Surrogate-model predictions

{"formula": "Ba₂Nb₅O₉(001) deposited on Ge₄As₂Te₇(0001)", "xc": "ML-r2SCAN+rVV10", "remark": "this method failed a lab check: work of separation", "ideal work of separation (W_sep) [J m⁻²]": 0.9}